Surrogate-model predictions

We ran ML-r²SCAN+rVV10 on Nb(110)/LiZnN(110) (remark: this method failed a lab check: work of separation) and found that its ideal work of separation is 3.06 J/m².

When Pt2Ge(11-21)/CuSe2(010) is calculated with ML-r²SCAN+rVV10, the ideal work of separation is 1.28 J/m².

When BiAlO3(11-20)/Sr3P2O8(01-12) is calculated with ML-r²SCAN+rVV10, the ideal work of separation is 1.72 J/m².

When CuAl2(110)/BaMg2Bi2(0001) is calculated with ML-r²SCAN+rVV10 (remark: this method failed a lab check: work of separation), the ideal work of separation is 1.38 J/m².

When Nb3Al2C(110)/TbZn(110) is calculated with ML-r²SCAN+rVV10, the ideal work of separation is 3.13 J/m².

We ran ML-r²SCAN+rVV10 on Al(110)/BaSiF6(10-10) (remark: this method failed a lab check: work of separation) and found that its ideal work of separation is 0.25 J/m².

When Immm Ti3B4(001) on Fm-3m CaF2(110) is calculated with ML-r²SCAN+rVV10 (remark: this method failed a lab check: work of separation), the ideal work of separation is 0.97 J/m².

We ran ML-r²SCAN+rVV10 on NbB2(0001)/LaOF(101) (remark: this method failed a lab check: work of separation) and found that its ideal work of separation is 1.4 J/m².

We ran ML-r²SCAN+rVV10 on Nb5Te4(110)/Cu3VS4(110) (remark: this method failed a lab check: work of separation) and found that its ideal work of separation is 0.91 J/m².

We ran ML-r²SCAN+rVV10 on P-31m Ta2N(11-2-1) on P-6m2 MoC(10-10) and found that its ideal work of separation is 5.52 J/m².

When P63/mmc NiAs(10-11) on F-43m NiMnSb(111) is calculated with ML-r²SCAN+rVV10, the ideal work of separation is 3.12 J/m².

We ran ML-r²SCAN+rVV10 on LaRu2(110)/Si3Ge(112) [diamond structure (110)] (remark: this method failed a lab check: work of separation) and found that its ideal work of separation is 3.61 J/m².

When Mg(0001)/V-ended VB2(0001) (aluminium diboride structure) is calculated with ML-r²SCAN+rVV10 (remark: this method has passed no lab check, and failed one on pairs that react), the ideal work of separation is 2.87 J/m².

We ran ML-r²SCAN+rVV10 on CoAl(110)/Mo5Ge3(110) and found that its ideal work of separation is 3.67 J/m².

When LiTl(110)/InSe(0001) [P6_3/mmc] is calculated with ML-r²SCAN+rVV10 (remark: this method failed a lab check: work of separation), the ideal work of separation is 0.47 J/m².

When Rh(111)/Ta-ended Ta2N(10−11) (ε-Fe2N structure) is calculated with ML-r²SCAN+rVV10 (remark: this method has passed no lab check, and failed one on pairs that react), the ideal work of separation is 5.66 J/m².